Estimated by a model fitted to DFT

compound	functional	remark	work per unit area to separate the interface into two free surfaces [J/m^2]
Fm-3m Pt(110) on I4/mmm SnF4(001)	surrogate r²SCAN+rVV10	this method failed a lab check: work of separation	0.48
VN (100) [Fm-3m]/ZnAl₂Se₄ (001) [I-4] stack	surrogate r²SCAN+rVV10	this method failed a lab check: work of separation	0.93
HoAs (100) [Fm-3m]/PaAs (100) [Fm-3m] stack	surrogate r²SCAN+rVV10	-	2.01
Ir₂P (100) [Fm-3m]/Cu₃TaS₄ (100) [P-43m] stack	surrogate r²SCAN+rVV10	this method failed a lab check: work of separation	1.56
Fd-3m C(100) on R-3m TlSbTe2(10-14)	surrogate r²SCAN+rVV10	-	1.9
SrCaSi (100) [Pnma]/MgTe (10-10) [P6₃mc] stack	surrogate r²SCAN+rVV10	-	0.93
P-6m2 NbN(10-12) on R-3m PdCoO2(01-12)	surrogate r²SCAN+rVV10	-	4.2
I4/mcm V5Si3(100) on R-3c TeO3(10-11)	surrogate r²SCAN+rVV10	this method failed a lab check: work of separation	7
YCo₅ (0001) [P6/mmm]/WS₂ (0001) [P6₃/mmc] stack	surrogate r²SCAN+rVV10	this method failed a lab check: work of separation	1.51
PdGa (100) [P2₁3]/W₅Si₃ (100) [I4/mcm] stack	surrogate r²SCAN+rVV10	-	2.79
Pm-3m TmAu(110) on P63/mmc Mo2GaC(10-12)	surrogate r²SCAN+rVV10	-	2.85
Pd₃S (001) [Cmcm]/Ba₃SnO (100) [Pm-3m] stack	surrogate r²SCAN+rVV10	-	2.46
Pnma ZrGe(001) on Pm-3m VTc(110)	surrogate r²SCAN+rVV10	-	3.51
Pd₃Sn (100) [Pm-3m]/Ni₃Si (100) [Pm-3m] stack	surrogate r²SCAN+rVV10	-	4.31
HfMo₂ (111) [Fd-3m]/SmSF (001) [P4/nmm] stack	surrogate r²SCAN+rVV10	this method failed a lab check: work of separation	2.46
CuAu₃ (111) [Pm-3m]/Pt (100) [Fm-3m] stack	surrogate r²SCAN+rVV10	-	3.25
Pmmn Ag3Sn(100) on Fd-3m LaMg2(111)	surrogate r²SCAN+rVV10	-	2.07
Fm-3m PtIn2(111) on Pnma Sb2Se3(100)	surrogate r²SCAN+rVV10	this method failed a lab check: work of separation	0.5
P63/mmc Sm(0001) on Fm-3m PbSe(111)	surrogate r²SCAN+rVV10	this method failed a lab check: work of separation	1.89
CdTe (110) [F-43m]/La₂O₃ (01-11) [P-3m1] stack	surrogate r²SCAN+rVV10	-	0.43
Fm-3m KI(100) on R-3m Sb2Te2Se(0001)	surrogate r²SCAN+rVV10	-	0.22
I4/mcm Ta2B(001) on Fm-3m LaN(100)	surrogate r²SCAN+rVV10	this method failed a lab check: work of separation	2.39
Pt₂Si (101) [I4/mmm]/In₂Se₃ (10-10) [P6₁] stack	surrogate r²SCAN+rVV10	this method failed a lab check: work of separation	1.31
V₂MoO₈ (010) [Cmm2]/Li₃N (10-10) [P6/mmm] stack	surrogate r²SCAN+rVV10	-	2.43